According to ML-r²SCAN, a Hf5Ge3 contact on InGaAs2(110) has an interfacial energy γ of 0.36 J/m^2.

According to ML-RPBE, the (100) surface of TiCoNi2 (space group Amm2) has a CO adsorption energy using the revised PBE functional of Hammer, Hansen and Nørskov of -1.70 eV.

According to ML-r²SCAN, a-SiO2/a-HfO2 (Mo oxide layer) (remark: a learned potential made the glass; this method failed a lab check; the HfO2 is largely crystalline) has a ΔVt of -0.245 V.

At the ML-PBEsol+SOC level, Hf2Te8PdS4 (space group P-4m2) shows an electron-phonon resistivity at 300 K of 42.0 μΩ·cm.